Surrogate-model predictions

At the surrogate r2SCAN+rVV10 level, a tungsten carbide (10-10)/sodium oxide (110) junction (remark: this method failed a lab check: work of separation) shows an ideal work of separation of 1.3 J/m².

At the surrogate r2SCAN+rVV10 level, a gold(111)/dititanium nitride (210) junction shows an ideal work of separation of 3.4 J/m².

According to surrogate r2SCAN+rVV10, a ThNi2(0001)/bismuth phosphate (0001) junction (remark: this method failed a lab check: work of separation) has an ideal work of separation of 2.6 J/m².

According to surrogate r2SCAN+rVV10, an iron diphosphide (001)/SrCu2O2(100) junction has an ideal work of separation of 1.5 J/m².

At the surrogate r2SCAN+rVV10 level, an aluminum diboride (0001)/Rb2PtS2(001) junction (remark: this method failed a lab check: work of separation) shows an ideal work of separation of 0.6 J/m².

At the surrogate r2SCAN+rVV10 level, a HgIn(01-12)/dicobalt silicide (100) junction shows an ideal work of separation of 2.5 J/m².

According to surrogate r2SCAN+rVV10, a strontium(10-11)/Ta2Se3(10-1) junction has an ideal work of separation of 1.3 J/m².

According to surrogate r2SCAN+rVV10, Im-3m Li(110) on P42/mnm MoO2(100) has an ideal work of separation of 2.4 J/m².

According to surrogate r2SCAN+rVV10, an IrGe4(0001)/ZrW2(111) junction has an ideal work of separation of 4.1 J/m².

According to surrogate r2SCAN+rVV10, a ZrRh3(100)/bcc tungsten(111) junction has an ideal work of separation of 5.2 J/m².

At the surrogate r2SCAN+rVV10 level, a niobium ditelluride (10-1)/lithium hydroxide (001) junction (remark: this method failed a lab check: work of separation) shows an ideal work of separation of 0.2 J/m².

According to surrogate r2SCAN+rVV10, Fm-3m Rh(110) on Pm-3m ScRh3(100) has an ideal work of separation of 4.4 J/m².

According to surrogate r2SCAN+rVV10, Fm-3m Ir(111) on Fd-3m SrPd2(111) has an ideal work of separation of 3 J/m².

At the surrogate r2SCAN+rVV10 level, a trinickel silicide (111)/Cs2HgO2(101) junction (remark: this method failed a lab check: work of separation) shows an ideal work of separation of 0.4 J/m².

At the surrogate r2SCAN+rVV10 level, a zirconium monotelluride (10-10)/calcium dialuminate (11-1) junction (remark: this method failed a lab check: work of separation) shows an ideal work of separation of 0.3 J/m².

According to surrogate r2SCAN+rVV10, Fm-3m Pt(111) on P21/c BaO2H2(001) (remark: this method failed a lab check: work of separation) has an ideal work of separation of 0.9 J/m².

According to surrogate r2SCAN+rVV10, I4/mmm WSi2(101) on Cmcm YGe3(010) has an ideal work of separation of 2.4 J/m².

At the surrogate r2SCAN+rVV10 level, Fm-3m Ag(111) on I-42d CuAlSe2(101) (remark: this method failed a lab check: work of separation) shows an ideal work of separation of 0.9 J/m².

At the surrogate r2SCAN+rVV10 level, a Ti2AlN(0001)/ditantalum silicide (101) junction shows an ideal work of separation of 4.2 J/m².

At the surrogate r2SCAN+rVV10 level, a LaRu2(111)/HgIn(10-14) junction shows an ideal work of separation of 2.3 J/m².

At the surrogate r2SCAN+rVV10 level, a HoTl(110)/Zr3Ge(100) junction shows an ideal work of separation of 2.7 J/m².

According to surrogate r2SCAN+rVV10, potassium(110) in contact with potassium bromide (001) (remark: this method failed a lab check: a work of adhesion's change between two substrates) has an ideal work of separation of 0.2 J/m².

According to surrogate r2SCAN+rVV10, a Pd2B(110)/platinum diselenide (0001) junction has an ideal work of separation of 1 J/m².

According to surrogate r2SCAN+rVV10, an yttrium iodide (0001)/rhombohedral molybdenum disulfide (0001) junction has an ideal work of separation of 0.2 J/m².

At the surrogate r2SCAN+rVV10 level, a zirconium(10-10)/Ta2Se3(10-1) junction shows an ideal work of separation of 2.1 J/m².

At the surrogate r2SCAN+rVV10 level, platinum(111) in contact with molybdenum diboride (01−12) (remark: this method has passed no lab check, and failed one on pairs that react) shows an ideal work of separation of 4.1 J/m².

According to surrogate r2SCAN+rVV10, a Nb3B2(110)/CuAu(001) junction has an ideal work of separation of 4 J/m².

At the surrogate r2SCAN+rVV10 level, P42/mnm FeGa3(101) on Fm-3m BaF2(110) shows an ideal work of separation of 0.7 J/m².

According to surrogate r2SCAN+rVV10, a PaIr3(111)/ditantalum silicide (112) junction has an ideal work of separation of 4.6 J/m².

According to surrogate r2SCAN+rVV10, a Co2MnSi(110)/NaInSe2(10-14) junction (remark: this method failed a lab check: work of separation) has an ideal work of separation of 1.2 J/m².

At the surrogate r2SCAN+rVV10 level, a VIr3(111)/niobium carbide (100) junction shows an ideal work of separation of 3.2 J/m².

At the surrogate r2SCAN+rVV10 level, a rubidium hexachlorotellurate (111)/Li2PdO2(001) junction shows an ideal work of separation of 0.4 J/m².